ML estimates for known or invented materials (not simulated directly).

formula	symmetry	method	result
CoO6Sb2	P-1	ML-r2SCAN+U	effective mass of a hole (m*_h) 11.0 m0
Ag(111)/CaWO4(001) (scheelite type)	-	ML-r2SCAN+rVV10 with HSE06 band edges	Schottky barrier Φ_n 1.13 eV